Values estimated by a neural network:

ML HfS2 in contact with HfTe2 / ML-r2SCAN+rVV10 with HSE06 band edges (remark: this method failed a lab check) / Ec − EF at the interface 0.26 eV
ML Bi2Se3 in contact with Zr(0001) / ML-r2SCAN+rVV10 with HSE06 band edges (remark: this method failed a lab check) / Ec − EF at the interface -0.47 eV
ML InSe in contact with HfSiS / ML-r2SCAN+rVV10 with HSE06 band edges (remark: this method failed a lab check) / Ec − EF at the interface 0.63 eV
ML GaTe in contact with Ga(010) / ML-r2SCAN+rVV10 with HSE06 band edges (remark: this method failed a lab check) / Ec − EF at the interface 0.66 eV
ML MoSe2 in contact with VS2 / ML-r2SCAN+rVV10 with HSE06 band edges (remark: this method failed a lab check) / Ec − EF at the interface 1.51 eV
ML SnS in contact with HfSiS / ML-r2SCAN+rVV10 with HSE06 band edges (remark: this method failed a lab check) / Ec − EF at the interface 1.60 eV
ML GaSe in contact with TiS2 / ML-r2SCAN+rVV10 with HSE06 band edges (remark: this method failed a lab check) / Ec − EF at the interface 2.39 eV
ML WSi2N4 in contact with As(01-12) / ML-r2SCAN+rVV10 with HSE06 band edges (remark: this method failed a lab check) / Ec − EF at the interface 1.42 eV
ML GeS in contact with RhTe2 / ML-r2SCAN+rVV10 with HSE06 band edges (remark: this method failed a lab check) / Ec − EF at the interface 1.71 eV
ML InSe in contact with Cu(111) / ML-r2SCAN+rVV10 with HSE06 band edges (remark: this method failed a lab check) / Ec − EF at the interface 0.23 eV
ML MoSSe (Se side down) in contact with RhTe2 / ML-r2SCAN+rVV10 with HSE06 band edges (remark: this method failed a lab check) / Ec − EF at the interface 1.19 eV
ML GeS in contact with Re(0001) / ML-r2SCAN+rVV10 with HSE06 band edges (remark: this method failed a lab check) / Ec − EF at the interface 0.96 eV
ML Bi2Te3 in contact with Tl(0001) / ML-r2SCAN+rVV10 with HSE06 band edges (remark: this method failed a lab check) / Ec − EF at the interface -0.85 eV
ML SnS in contact with TiN(110) / ML-r2SCAN+rVV10 with HSE06 band edges (remark: this method failed a lab check) / Ec − EF at the interface 1.05 eV
ML BiOCl in contact with Tl(0001) / ML-r2SCAN+rVV10 with HSE06 band edges (remark: this method failed a lab check) / Ec − EF at the interface -0.42 eV
monolayer ZrS3 on Bi(0001) / ML-r2SCAN+rVV10 with HSE06 band edges (remark: this method failed a lab check) / Ec − EF at the interface 0.10 eV